Formula & Symmetry & Functional & Fraction of daylight transmitted by a 10-nm-thick film [%] \\
\hline
Ge2 Sb1 Te2 & C2/m & ML-r2SCAN+rVV10 & 17 \\
Ni2 Pd1 Pt1 & F-43m & ML-r2SCAN & 21 \\
Ca2 Cu1 Ge1 Si2 & Fmmm & ML-r2SCAN & 26 \\
ScGa3 & Pnma & ML-r2SCAN & 12 \\
Ba2Pu2In2S & I4/mmm & ML-r2SCAN+rVV10 & 37 \\
Ba1 Ca1 Ga2 Pd2 & P-3m1 & ML-r2SCAN & 42 \\
LaYSc4Al2C2 & P-3m1 & ML-r2SCAN & 27 \\
Fe2 Mg1 N1 Zn1 & P4/mmm & ML-r2SCAN & 29 \\
Zr3PdB & P21/m & ML-r2SCAN & 26 \\
Al1 Nb6 V2 & R-3m & ML-r2SCAN & 18 \\
C1 Co2 Ni1 Sc1 & I-4m2 & ML-r2SCAN & 24 \\
Ga11 Pd1 Sn1 & C2/m & ML-r2SCAN & 10 \\
TaBeGa & C2/m & ML-r2SCAN & 22 \\
Ir2ScGa & Fm-3m & ML-r2SCAN & 27 \\
Ca14La6GaSn7 & Pm-3m & ML-r2SCAN & 28 \\
Al1 Ge1 Sc2 & P2$_1$/m & ML-r2SCAN & 30 \\
Au1 N3 Zr4 & P6$_3$/mmc & ML-r2SCAN & 28 \\
BaCu2Sn2 & I4/mmm & ML-r2SCAN & 31 \\
Ag1 In4 Ni1 & P4/mmm & ML-r2SCAN & 16 \\
LaSi2Al3 & P21 & ML-r2SCAN & 16 \\
Tb5BiTe5 & C2/m & ML-r2SCAN & 60 \\
Ag4 Ge3 Hf2 Mg1 & P-4m2 & ML-r2SCAN & 22 \\
Mo5 Nb6 Nd1 & Immm & ML-r2SCAN & 16 \\
YNb2O6 & C2/m & ML-r2SCAN & 88 \\